Neural-network predictions for possibly hypothetical materials (not first-principles results).

Crystal, Functional, Remark, Unrelaxed work of separation [J/m²]
Mn3Co on amorphous SiO2, ML-r2SCAN meta-GGA, a learned potential made the glass, 1.27
"Rh electrode on a-ZrO2, with 7 O/nm² at the interface", ML-r2SCAN meta-GGA, a learned potential made the glass, 1.85
MgCa on amorphous HfO2, ML-r2SCAN meta-GGA, a learned potential made the glass, 2.45
crystalline NbZrN2 electrode on a-Al2O3, ML-r2SCAN meta-GGA, a learned potential made the glass, 1.16